Estimates, from a fitted model

# ML-estimated E_g [electron-volts]; ML-estimated Debye characteristic temperature [K]; ML-estimated ΔH_f [eV/atom]
CuMnCr4O8 | 1.98, 526, -2.14
MnZnGe2As4 | 0.95, 280, -0.20
Ca2NiTeS6 (P21/c, #14) | 1.32, 279, -1.04
FeGeTe | 0.40, 273, -0.15
CdI6Ag4 | 2.72, 99.2, -0.42
CaS2 (I4/mmm, #139) | 2.64, 374, -1.64
AgIn0.7Sn0.3O2 | 2.38, 290, -1.25
Na2ZnSnS4 | 2.59, 226, -0.99